# A fitted model's guesses for real and hypothetical materials (not simulated directly)

We ran ML-DFT-PBEsol on the (100) surface plane of ZrTi2AlGa2N6 (No. 129) and found that its E_surf is 1.4 J m-2.